Surrogate-model predictions

Crystal & Space group & System & Functional & Remark & Thermodynamic +2/+1 level above the valence band [eV] \\
\hline
MgO & Fm-3m & Fe at an interstitial site immediately neighbouring Al occupying one Mg site & ML-HSE06 & shallow levels aren't counted & 4.32 \\